Machine-learning estimates, not calculations

I4/mmm K2HgO2(001) on P63/mmc LaSeF(10-10) by surrogate r2SCAN+rVV10 → ideal work of separation (W_sep) 0.28 J/m2
SrTiN2 (001) (P4/nmm) on Na2HgO2 (001) (I4/mmm) by surrogate r2SCAN+rVV10 → ideal work of separation (W_sep) 0.65 J/m2
In (110) (I4/mmm) on Gd2Ti2O7 (100) (Fd-3m) by surrogate r2SCAN+rVV10 (remark: this method failed a lab check: work of separation) → ideal work of separation (W_sep) 0.72 J/m2
ScB12 (100) (Fm-3m) on IrO2 (100) (P42/mnm) by surrogate r2SCAN+rVV10 → ideal work of separation (W_sep) 3.79 J/m2
YF3 (010) (Pnma) on CoSb3 (110) (Im-3) by surrogate r2SCAN+rVV10 → ideal work of separation (W_sep) 0.45 J/m2
Ga2O3 (010) (β-gallia structure)/Nb (110) interface by surrogate r2SCAN+rVV10 (remark: this method failed a lab check: a work of adhesion's change between two substrates) → separation work 3.37 J/m2
La2Hf2O7 (110) (Fd-3m) on LaAlO3 (10-14) (R-3c) by surrogate r2SCAN+rVV10 → ideal work of separation (W_sep) 1.1 J/m2
SrMg2Sb2 (0001) (P-3m1) on LaCuOSe (101) (P4/nmm) by surrogate r2SCAN+rVV10 → ideal work of separation (W_sep) 0.88 J/m2
NdSe (100) (Fm-3m) on ThSe (100) (Fm-3m) by surrogate r2SCAN+rVV10 → ideal work of separation (W_sep) 1.45 J/m2
P-31m Ta2N(11-2-1) on P-62m Pd2Si(11-21) by surrogate r2SCAN+rVV10 → ideal work of separation (W_sep) 3.63 J/m2
Fm-3m NdTe(100) on I4/mcm W5Si3(100) by surrogate r2SCAN+rVV10 → ideal work of separation (W_sep) 1.87 J/m2
GeSe (100) (Pnma) on PtO2 (100) (Pnnm) by surrogate r2SCAN+rVV10 → ideal work of separation (W_sep) 1.79 J/m2
HfC (100) (Fm-3m) on SrMg2As2 (0001) (P-3m1) by surrogate r2SCAN+rVV10 (remark: this method failed a lab check: work of separation) → ideal work of separation (W_sep) 0.89 J/m2
Mo3Te4 (10-11) (R-3) on Ir4Si5 (001) (P21/m) by surrogate r2SCAN+rVV10 → ideal work of separation (W_sep) 1.13 J/m2
CuAl2 (101) (I4/mcm) on ScSi (010) (Cmcm) by surrogate r2SCAN+rVV10 → ideal work of separation (W_sep) 2.04 J/m2
NbIr (100) (P4/mmm) on Ag (100) (Fm-3m) by surrogate r2SCAN+rVV10 → ideal work of separation (W_sep) 3.15 J/m2